Surrogate-model predictions

Within ML-HSE06, a vacancy on the O sublattice in the first coordination shell of a single N atom replacing O in baddeleyite-type HfO2 is found to have a binding energy (attraction positive) for N_O(+2) + v_O(+2) → N_O–v_O(+4) of -0.38 eV.